Predictions of a model fitted to DFT for possibly hypothetical materials (not simulated directly)

With ML-r2SCAN meta-GGA, we obtain for Zn8AlRh7F40 (C2/c) a modulus of elasticity in tension of 83 GPa.
Calculations on Ca47NiSn16O16 (Fmm2) with ML-r2SCAN meta-GGA yield a modulus of elasticity in tension of 100 GPa.
Calculations on Sr3CaSi2O8 (Pnc2) with ML-r2SCAN meta-GGA yield a modulus of elasticity in tension of 128 GPa.
With ML-r2SCAN meta-GGA, we obtain for Ca12IrNb7O32 (P1) a modulus of elasticity in tension of 161 GPa.
With ML-r2SCAN meta-GGA, we obtain for LaCu4 (I4/mmm) a modulus of elasticity in tension of 47.0 GPa.
With ML-r2SCAN meta-GGA, we obtain for AlTi3Hf2N3 (P4/mmm) a modulus of elasticity in tension of 293 GPa.
Calculations on TbNi4In (F-43m) with ML-r2SCAN meta-GGA yield a modulus of elasticity in tension of 158 GPa.
With ML-r2SCAN meta-GGA, we obtain for BaMn12V2P9Rh4 (Pmn21) a modulus of elasticity in tension of 149 GPa.
Calculations on SrMn(CO3)2 (R32) with ML-r²SCAN+U yield a modulus of elasticity in tension of 73 GPa.
With ML-r2SCAN meta-GGA, we obtain for Hf2TeSb3 (P-4m2) a modulus of elasticity in tension of 107 GPa.
Calculations on Y2PdCu3 (Cmmm) with ML-r2SCAN meta-GGA yield a modulus of elasticity in tension of 71 GPa.
Calculations on Ba15Al3Ga2B15O45 (P-1) with ML-r²SCAN+U yield a modulus of elasticity in tension of 99 GPa.
Calculations on TbY17FeGa5O36 (Cm) with ML-r2SCAN meta-GGA yield a modulus of elasticity in tension of 182 GPa.
Calculations on Dy4B9As3O27 (Cmmm) with ML-r2SCAN meta-GGA yield a modulus of elasticity in tension of 262 GPa.
Calculations on SrMn2ZnInIr2 (P4/mmm) with ML-r2SCAN meta-GGA yield a modulus of elasticity in tension of 93 GPa.
With ML-r²SCAN+rVV10, we obtain for Sr3VCuGe9Te12Se4 (Pmm2) a modulus of elasticity in tension of 55 GPa.
Calculations on Ni2AsSbO6 (R3) with ML-r²SCAN+U yield a modulus of elasticity in tension of 161 GPa.
Calculations on Rb3Li3P2 (P3m1) with ML-r2SCAN meta-GGA yield a modulus of elasticity in tension of 23.8 GPa.
Calculations on Sc3Zr4Ir4Cu3Mg3Ge4 (C2) with ML-r2SCAN meta-GGA yield a modulus of elasticity in tension of 156 GPa.
With ML-r²SCAN+U, we obtain for Sb2MnO4 (P4/ncc) a modulus of elasticity in tension of 46.3 GPa.
With ML-r2SCAN meta-GGA, we obtain for Sr4Ta25Se40 (P2/m) a modulus of elasticity in tension of 109 GPa.
Calculations on CaMn2O8 (P-3) with ML-r²SCAN+rVV10 yield a modulus of elasticity in tension of 35.1 GPa.
Calculations on ScPdPtZn (R3m) with ML-r2SCAN meta-GGA yield a modulus of elasticity in tension of 88 GPa.
Calculations on ZrGa2SnGe3 (P-1) with ML-r2SCAN meta-GGA yield a modulus of elasticity in tension of 100 GPa.